Predictions of a model fitted to DFT for known or invented materials (not simulated directly).

| Compound | Functional | Estimated least direct gap [eV] |
|---|---|---|
| stannite Cu2FeSnTe4 | ML-r2SCAN+rVV10 | 0.36 |